ML-r²SCAN+rVV10 predicts that the (0001) surface of La9Al5S21 (space group R3) (from the bulk band edges) has an ionization potential of 5.63 eV.
ML-HSE06 gives the (101) surface of AsS3 (space group P-421m) (from the bulk band edges) an ionization potential of 6.35 eV.
ML-HSE06 predicts that the (001) surface of Ag2HgSiTe2Se2 (space group C2) (from the bulk band edges) has an ionization potential of 5.42 eV.
ML-HSE06 predicts that the (010) surface of RbNa2TbV2O8 (space group Pbcn) (from the bulk band edges) (remark: 4f levels left out) has an ionization potential of 6.68 eV.